Surrogate-model predictions (not first-principles results).

- ordered Sr₀.₈Ca₁.₂Ge in Fm-3m: ML-r2SCAN electron effective mass 0.45 m_e
- interface between MgIn and InGaP₂ (110): ML-r2SCAN interface energy 0.23 J/m²
- 1L GaS contacted by Y (0001): ML-r2SCAN+rVV10 unrelaxed work of separation 5.50 J/m²
- BiPO4 in Pbcn: an ML model of an optimally tuned hybrid with spin-orbit coupling predicted band gap 5.27 eV
- IrZr₃ in Pnma, (010)-oriented surface: ML-RPBE adsorption energy of H by RPBE -0.97 eV
- Sr₃Fe₃NbGe₂O₁₄ in Pna2₁: ML-r2SCAN+U predicted band gap 2.99 eV
- NiZnP in Pnma, (001)-oriented surface: ML-r2SCAN work function 4.56 eV
- BaSn₂Ge₃Te₆ in P1: ML-r2SCAN+rVV10 formation energy -0.41 eV/atom
- NaAgCdS₂ in P3m1, interstitial Na: ML-r2SCAN+rVV10 with HSE06 band edges (remark: further charges may be stable) transition level above valence band (0/-1) 1.61 eV
- Cu₂BaPd₂ in P6₃/mmc: ML-r2SCAN predicted band gap 0.00 eV
- a-Si₂₂.₆Y₆Mg₅.₇B₃.₄O₅₆.₇N₅.₆: ML-r2SCAN with HSE06's shift (remark: a learned potential made the glass; this method failed a lab check) predicted Tauc gap 5.91 eV
- Fm-3m PbS(100) on F-43m GaP(100): ML-r2SCAN+rVV10 with HSE06 band edges valence offset (film less substrate) 0.19 eV